## SnGe2BiSb2H15 [C2/c]
ML-r²SCAN results
hole effective mass: 1.04 m_0

## Sc3PaNbRhO11 [P-1]
ML-r2SCAN, averaged at 300 K, over all directions results
direction-averaged hole mass: 3.9 m_0

## TiGeB6O12 [P-1]
ML-r²SCAN results
hole effective mass: 8.0 m_0

## Y10Ta4O25 [Pm]
ML-r²SCAN results
hole effective mass: 4.2 m_0

## KCr(CO3)2 [R-3]
ML-r2SCAN+U results
hole effective mass: 6.1 m_0

## Mo2SbO6 [P4_2/mnm]
ML-r2SCAN+U results
hole effective mass: 2.71 m_0

## Li2AlB5O10 [P21/c]
ML-r²SCAN results
hole effective mass: 11.5 m_0

## Fr2CsTaTe4 [I-42m]
ML-r2SCAN+rVV10 results
hole effective mass: 1.18 m_0

## La(OH)2I [P2_1/m]
ML-r²SCAN results
hole effective mass: 1.04 m_0

## C14H20Cl4N2O4U [P-1]
ML-r2SCAN+rVV10 results
hole effective mass: 12.2 m_0

## TlFeCl2O [P4/mmm]
ML-r2SCAN+U results
hole effective mass: 0.65 m_0

## GaSi3C3N [P-1], carriers: holes
ML-HSE06 with spin-orbit coupling where it matters, averaged at 300 K results
avg. m_h* at the HSE06 level: 0.81 m_0

## CsBaCoF6 [I-4m2]
ML-r2SCAN+U results
hole effective mass: 22.5 m_0

## Rb2TlGaF6 [P2_1/m]
ML-r²SCAN results
hole effective mass: 2.98 m_0

## C9H13ClO3 [P2_1]
ML-r2SCAN+rVV10 results
hole effective mass: 10.8 m_0

## PbY2Si2S8 [Cc]
ML-r²SCAN results
hole effective mass: 3.8 m_0

## orthorhombic Cu8GeS6
ML-r²SCAN results
hole effective mass: 1.70 m_0

## KZnSeF [P6_3mc]
ML-r²SCAN results
hole effective mass: 1.08 m_0

## HgZnI4 [I41cd]
ML-r2SCAN+rVV10, averaged at 300 K results
direction-averaged hole mass: 1.42 m_0

## CsRbCl2F8 [P-1]
ML-r²SCAN results
hole effective mass: 14.9 m_0

## LuYMgSnO6 [Cmc2_1]
ML-r2SCAN+U results
hole effective mass: 3.20 m_0

## Cd12GaO3F21 [P2]
ML-r²SCAN results
hole effective mass: 8.6 m_0

## CoOF3 [C2/m]
ML-r2SCAN+U+rVV10 results
hole effective mass: 15.1 m_0

## Ba2SiTe2Se2 [Pm]
ML-r2SCAN+rVV10, without spin-orbit coupling, averaged at 300 K, over all directions results
direction-averaged hole mass: 0.57 m_0

## NiNb3F18 [R-3]
ML-r2SCAN+rVV10 results
hole effective mass: 20.0 m_0

## MgCr2V2S8 [Imm2]
ML-r²SCAN results
hole effective mass: 3.08 m_0

## C6H3OAs [Pnma]
ML-r2SCAN+rVV10 results
hole effective mass: 3.6 m_0

## Y2ZnAs2Se [P6_3mc]
ML-r2SCAN+rVV10 results
hole effective mass: 0.39 m_0

## Ba2SiGe3F12 [R-3m]
ML-r²SCAN results
hole effective mass: 4.1 m_0

## Cs2Zn3BiS5 [P21/c]
ML-r2SCAN+rVV10 results
hole effective mass: 2.60 m_0

## Ba2Sr3V5P5O30 [P1]
ML-r²SCAN results
hole effective mass: 14.1 m_0

## Ba3MgBeAl2VO10 [P2/c]
ML-r²SCAN results
hole effective mass: 24.1 m_0